Machine-learning estimates, not calculations

We ran estimated r2SCAN+rVV10 on R-3m Bi(01-12) on I4/mcm Zr2Ni(211) and found that its work of separation is 2.52 J/m².
We ran estimated r2SCAN+rVV10 on a hexagonal Re(101̄1)/fcc Pt(100) stack and found that its work of separation is 5.6 J/m².
When a cubic Nb₃Sn(111)/bcc Mo(100) stack is calculated with estimated r2SCAN+rVV10, the work of separation is 4.65 J/m².
When an Al(111)/V-terminated V₃Si(001) stack is calculated with estimated r2SCAN+rVV10 (remark: this method has passed no lab check, and failed one on pairs that react), the work of separation is 3.3 J/m².